crystal, theory, remark, formation energy [eV/atom]
amorphous Ta17.9Ti7Zr5.5O69.7, ML-r²SCAN+rVV10, a learned potential made the glass, -3.2